A fitted model's guesses for possibly hypothetical materials

ML-r2SCAN gives LaNaSe2 in R-3m, rhombohedral an ion-clamped dielectric constant (r²SCAN) of 5.4.

ML-HSE06 gives Ac2NiMnO6 in C2/m an estimated bandgap energy of 2.6 eV.